Values estimated by a neural network for known or invented materials:

Task: estimate the ML-DFT-r2SCAN result for RbNaPtF6 (Imm2, orthorhombic).
Answer: predicted band gap 2.9 eV

Q: What does ML-DFT-r2SCAN give for the point defect V(S) (q = 0) in ScCuS2 (P21/c, monoclinic) (S-rich)?
A: The formation enthalpy is 3.4 eV.

Q: What does ML-DFT-r2SCAN give for ZrPdZnGe2 (I-4m2)?
A: The bulk elastic modulus is 131 GPa.

Task: estimate the ML model of the study of adsorption in HSE06+D4 (starting from r2SCAN's structures) result for the (11-20) facet of Zn4Ni5Sn5Rh6 (P-6m2, hexagonal).
Answer: adsorption energy E_ads of CO calculated using HSE06 with the D4 dispersion correction -2.3 eV

Q: What does ML-DFT-r2SCAN give for a neutral O vacancy in Ca2ZrTaO6 (P21/c) (O-rich)?
A: The formation enthalpy is 6.6 eV.

Task: estimate the ML-r2SCAN+rVV10 with HSE06 band edges result for CuInS2(101) (I-42d) with a Pd3Te2(010) (Cmcm) overlayer (remark: this method failed a lab check).
Answer: electron Schottky barrier 0.4 eV

Task: estimate the ML-r2SCAN+rVV10 result for Na3SbTe3 (R3c, rhombohedral).
Answer: predicted band gap 1.5 eV

Q: What does ML-DFT-r2SCAN give for the (107) surface of V4InB4 (Immm)?
A: The r²SCAN adsorption energy of O is -2.0 eV.

Q: What does ML-DFT-r2SCAN give for a stack with a mixed oxide of cerium (50%) and niobium (50%) between amorphous SiO2 and amorphous HfO2 (remark: a learned potential made the glass; this method failed a lab check; the HfO2 is largely crystalline)?
A: The ΔVT is -0.44 V.

Task: estimate the ML-DFT-r2SCAN result for ZnSc2O4 (I41/amd) (remark: without LO-TO splitting).
Answer: highest phonon wavenumber at q = 0 (without LO–TO splitting) 644 cm-1

Task: estimate the ML-r2SCAN+rVV10 with HSE06 band edges result for R-3c Al6Ge5(11-20) on C2/m Ga2O3(100).
Answer: band offset VBM(Al6Ge5) − VBM(Ga2O3) 3.8 eV

Task: estimate the ML-r2SCAN+rVV10 result for Cu3Sn(100) (Pmmn) on AlAs(110) (F-43m) (remark: this method failed a lab check).
Answer: work of separation 1.1 J/m2